Rough figures, taken from calculations and perturbed at random

monoclinic hafnium oxide, vacancy-lanthanum pair (V_O–La_Hf); approximate DFT-HSE06 (remark: at or just beyond a band edge in HSE06); transition level ε(3-/2-) measured from the VBM: 5.87 eV